Surrogate-model predictions

ML-predicted HSE06 hybrid DFT predicts that the F-Cr pair (F_O–Cr_i) in sapphire (Al2O3) (remark: shallow levels aren't counted) has a transition level above valence band (0/-1) of 6.91 eV.

surrogate HSE06 hybrid DFT predicts that the Fe-Mo pair (FeZr–MoZr) in monoclinic ZrO2 (remark: shallow levels aren't counted) has a transition level above valence band (-1/-2) of 3.62 eV.